Estimated by a model fitted to DFT

[estimated r2SCAN+rVV10] P63/mmc Sm(0001) on P21/m Ir4Si5(10-1): interfacial work of separation = 3.63 J/m^2
[estimated r2SCAN+rVV10] orthorhombic Pt₂Ge₃(100) covered by rhombohedral HgIn(101̄4): interfacial work of separation = 2.15 J/m^2
[estimated r2SCAN+rVV10] orthorhombic W₂C(010) covered by orthorhombic Mo₂C(010): interfacial work of separation = 7.52 J/m^2
[estimated r2SCAN+rVV10] Fd-3m C(110) on C2/c GdNbO4(010): interfacial work of separation = 1.23 J/m^2
[estimated r2SCAN+rVV10] cubic CuCl(110) covered by cubic NiSi₂(110) (remark: this method failed a lab check: work of separation): interfacial work of separation = 1.06 J/m^2
[estimated r2SCAN+rVV10] tetragonal AlInP₂(001) [zincblende (100)] covered by monoclinic Ni₃Sn₄(100) (remark: this method failed a lab check: work of separation): interfacial work of separation = 2.07 J/m^2
[estimated r2SCAN+rVV10] Pnma Sb2Se3(100) on P63/mmc AgCoO2(10-10): interfacial work of separation = 0.49 J/m^2
[estimated r2SCAN+rVV10] Cd(0001) on Nb-ended Nb2AlC(0001) (211 MAX structure) (remark: this method has passed no lab check, and failed one on pairs that react): interfacial work of separation = 3.26 J/m^2
[estimated r2SCAN+rVV10] hexagonal Ru(101̄0) covered by cubic LaZn(110): interfacial work of separation = 3.73 J/m^2
[estimated r2SCAN+rVV10] cubic YMg(110) covered by orthorhombic Ti₆Ge₅(010): interfacial work of separation = 2.45 J/m^2
[estimated r2SCAN+rVV10] Pnma Pd3B(001) on Fm-3m K2Pt(110) (remark: this method failed a lab check: work of separation): interfacial work of separation = 1.65 J/m^2
[estimated r2SCAN+rVV10] Fm-3m Ni(110) on Fd-3m Ge(111) (remark: this method failed a lab check: work of separation): interfacial work of separation = 3.35 J/m^2
[estimated r2SCAN+rVV10] tetragonal Pt₂Si(101) covered by cubic Nb(111): interfacial work of separation = 4.34 J/m^2
[estimated r2SCAN+rVV10] cubic ZrIr₃(111) covered by monoclinic MoO₂(010): interfacial work of separation = 2.77 J/m^2
[estimated r2SCAN+rVV10] cubic Ta(100) covered by cubic YbIn(110): interfacial work of separation = 2.7 J/m^2
[estimated r2SCAN+rVV10] trigonal MgI₂(0001) covered by tetragonal CaCrO₄(100): interfacial work of separation = 0.23 J/m^2